Estimated by a model fitted to DFT

We ran surrogate r2SCAN+rVV10 on Pd(111) on Ta-ended Ta2B(001) (CuAl2 structure) (remark: this method has passed no lab check, and failed one on pairs that react) and found that its work of separation is 5.4 J/m². We ran surrogate r2SCAN+rVV10 on Im-3m Mo(111) on P63mc BeO(10-10) (remark: this method failed a lab check: work of separation) and found that its work of separation is 1.2 J/m². When Ni₂In₃(01-11)/TaAs(001) is calculated with surrogate r2SCAN+rVV10, the work of separation is 3 J/m². We ran surrogate r2SCAN+rVV10 on Pm-3m HoHg(100) on Fd-3m ScNi2(100) and found that its work of separation is 3.2 J/m². When W₂B(001)/PtSn₂(111) is calculated with surrogate r2SCAN+rVV10, the work of separation is 2.7 J/m². We ran surrogate r2SCAN+rVV10 on LaPd₃(100)/Al(100) and found that its work of separation is 3.8 J/m². We ran surrogate r2SCAN+rVV10 on Cr₂AlC(0001)/PdAs₂(111) and found that its work of separation is 3.6 J/m². When In(101)/Ti₂N(111) is calculated with surrogate r2SCAN+rVV10, the work of separation is 2.4 J/m². When Cmcm Ta3N5(110) on P2/c YTaO4(001) is calculated with surrogate r2SCAN+rVV10, the work of separation is 1.5 J/m². We ran surrogate r2SCAN+rVV10 on Hf₅Si₃(10-10)/ZnO(11-20) (remark: this method failed a lab check: work of separation) and found that its work of separation is 3 J/m². When Zr₅Te₄(100)/rhombohedral LaAlO₃(11-20) is calculated with surrogate r2SCAN+rVV10 (remark: this method failed a lab check: work of separation), the work of separation is 0.7 J/m². We ran surrogate r2SCAN+rVV10 on TbMg(100)/Ti₅Si₃(0001) and found that its work of separation is 2.7 J/m². We ran surrogate r2SCAN+rVV10 on In(110)/LaTe(100) and found that its work of separation is 1.3 J/m². We ran surrogate r2SCAN+rVV10 on Fm-3m Th(100) on Pm-3n Nb3Sn(100) and found that its work of separation is 2.9 J/m². We ran surrogate r2SCAN+rVV10 on ZnV₂O₆(10-1)/SiO₂(101) (I-42d) and found that its work of separation is 2.1 J/m². When Cd(0001) on a Li₂O(111) (antifluorite type) substrate is calculated with surrogate r2SCAN+rVV10 (remark: this method failed a lab check: a work of adhesion's change between two substrates), the work of separation is 0.5 J/m². When LuIr₂(111)/HfTe₂(0001) is calculated with surrogate r2SCAN+rVV10, the work of separation is 1.4 J/m². When NiSb₂(101)/Ba₄As₂O(110) is calculated with surrogate r2SCAN+rVV10 (remark: this method failed a lab check: work of separation), the work of separation is 0.7 J/m². We ran surrogate r2SCAN+rVV10 on rhombohedral MoS₂(0001)/cubic PbTiO₃(110) and found that its work of separation is 0.3 J/m². We ran surrogate r2SCAN+rVV10 on Ir₂P(110)/Mo₃Si(110) and found that its work of separation is 5.1 J/m². We ran surrogate r2SCAN+rVV10 on Fm-3m Al(110) on R-3m RbLaO2(10-14) (remark: this method failed a lab check: work of separation) and found that its work of separation is 1 J/m². When Pd₃Sn(111)/Pt(111) is calculated with surrogate r2SCAN+rVV10, the work of separation is 3.6 J/m². We ran surrogate r2SCAN+rVV10 on TiAl(101) on a Mo₂C(110) (ζ-Fe2N type) substrate (remark: this method has passed no lab check, and failed one on pairs that react) and found that its work of separation is 3.9 J/m². We ran surrogate r2SCAN+rVV10 on Cu(111)/ScPdSb(100) (remark: this method failed a lab check: work of separation) and found that its work of separation is 1.9 J/m². We ran surrogate r2SCAN+rVV10 on PrMg₂(110)/Cs₂GeF₆(110) (remark: this method failed a lab check: work of separation) and found that its work of separation is 1.1 J/m². When Fe(110)/hexagonal MoS₂(0001) is calculated with surrogate r2SCAN+rVV10 (remark: this method failed a lab check: work of separation), the work of separation is 1.5 J/m². When Fd-3m Si(110) on F-43m YNiSb(110) is calculated with surrogate r2SCAN+rVV10, the work of separation is 2.2 J/m². When PtSn(10-10)/YB₄(100) is calculated with surrogate r2SCAN+rVV10, the work of separation is 2.1 J/m². We ran surrogate r2SCAN+rVV10 on Pt₂Si(112)/Nb₃Sn(100) and found that its work of separation is 3.7 J/m². When LaYO₃(100)/Cs₂PbCl₆(110) is calculated with surrogate r2SCAN+rVV10, the work of separation is 0.9 J/m². When F-43m NiMnSb(100) on Fm-3m Pt(100) is calculated with surrogate r2SCAN+rVV10, the work of separation is 4.3 J/m². When Ir(111) on AlF3(01−12) (rhombohedral trifluoride structure) is calculated with surrogate r2SCAN+rVV10 (remark: this method failed a lab check: a work of adhesion's change between two substrates), the work of separation is 0.3 J/m².